Surrogate-model predictions

* Fe(110)/KBr(001): surrogate r2SCAN+rVV10 (remark: this method failed a lab check: a work of adhesion's change between two substrates) work of separation 0.4 J/m²
* Cmcm NiB(110) on I4/mmm La2O2Te(102): surrogate r2SCAN+rVV10 (remark: this method failed a lab check: work of separation) work of separation 1.4 J/m²
* P-6m2 MoC(11-20) on R-3c LaCuO3(10-14): surrogate r2SCAN+rVV10 work of separation 3.8 J/m²
* Im-3m Cr(110) on Pm-3m ScAl3(100): surrogate r2SCAN+rVV10 work of separation 3.4 J/m²
* NbSe2(0001)/RuP2(010) interface: surrogate r2SCAN+rVV10 (remark: this method failed a lab check: work of separation) work of separation 0.7 J/m²
* Ta2Ni(211)/BeO(11-20) interface: surrogate r2SCAN+rVV10 (remark: this method failed a lab check: work of separation) work of separation 1.3 J/m²
* Fm-3m Mg2Si(110) on Pnna BiTaO4(010): surrogate r2SCAN+rVV10 work of separation 0.9 J/m²
* FeRh(100)/AuSn(10-10) interface: surrogate r2SCAN+rVV10 work of separation 2.7 J/m²
* FePd(001)/hexagonal Si3N4(10-10) interface: surrogate r2SCAN+rVV10 (remark: this method failed a lab check: work of separation) work of separation 3.8 J/m²
* Hf(0001) on IrO2(110) (rutile structure): surrogate r2SCAN+rVV10 (remark: this method has passed no lab check, and failed one on pairs that react) work of separation 5.7 J/m²
* HfSi(210)/MoP(10-10) interface: surrogate r2SCAN+rVV10 work of separation 2.4 J/m²
* Pt(111)/ZnCN2(110) interface: surrogate r2SCAN+rVV10 (remark: this method failed a lab check: work of separation) work of separation 1 J/m²
* Pm-3m NdB6(111) on Fm-3m Co2MnGa(110): surrogate r2SCAN+rVV10 work of separation 2.8 J/m²
* Fm-3m Mg2Si(110) on P63/mmc Sc2O2S(0001): surrogate r2SCAN+rVV10 work of separation 0.9 J/m²
* Ni3P(110)/LaGa2(0001) interface: surrogate r2SCAN+rVV10 work of separation 2.7 J/m²
* Pb(111) on C(110) (diamond structure): surrogate r2SCAN+rVV10 (remark: this method failed its lab check) work of separation 2.1 J/m²
* VFeSb(100)/CsAu(110) interface: surrogate r2SCAN+rVV10 work of separation 1.2 J/m²
* Ta(110)/ReO3(110): surrogate r2SCAN+rVV10 (remark: this method has passed no lab check, and failed one on pairs that react) work of separation 3.7 J/m²
* NiB(111)/Mo2GaC(0001) interface: surrogate r2SCAN+rVV10 work of separation 4.9 J/m²
* Pt2Ge(10-11)/ZrC(100) interface: surrogate r2SCAN+rVV10 work of separation 3 J/m²
* Amm2 KNbO3(010) on Fm-3m Na2Se(111): surrogate r2SCAN+rVV10 work of separation 0.4 J/m²
* NdScO3(100)/SrHfO3(001) interface: surrogate r2SCAN+rVV10 work of separation 3 J/m²
* Ce(001)/NbSi2(0001): surrogate r2SCAN+rVV10 (remark: this method has passed no lab check, and failed one on pairs that react) work of separation 3 J/m²
* PtCoO2(0001)/Pd2Ge(10-10) interface: surrogate r2SCAN+rVV10 work of separation 4.6 J/m²
* P-62m TaN(10-10) on P63/mmc MgMoN2(0001): surrogate r2SCAN+rVV10 (remark: this method failed a lab check: work of separation) work of separation 4 J/m²
* SrGa4(103)/SrMg2As2(10-11) interface: surrogate r2SCAN+rVV10 (remark: this method failed a lab check: work of separation) work of separation 1 J/m²
* Sc(0001)/ScB2(10−11): surrogate r2SCAN+rVV10 (remark: this method has passed no lab check, and failed one on pairs that react) work of separation 3.1 J/m²
* Pd(111)/YGe3(001) interface: surrogate r2SCAN+rVV10 work of separation 3.5 J/m²
* P-6m2 ZrTe(11-20) on P3121 Te(10-10): surrogate r2SCAN+rVV10 (remark: this method failed a lab check: work of separation) work of separation 1 J/m²
* Po(100)/Be(0001) interface: surrogate r2SCAN+rVV10 work of separation 0.8 J/m²
* P63/mmc Ti3Al(10-10) on Fm-3m YP(100): surrogate r2SCAN+rVV10 work of separation 2.3 J/m²
* PtCoO2(0001)/GaAs(110) interface: surrogate r2SCAN+rVV10 (remark: this method failed a lab check: work of separation) work of separation 3.6 J/m²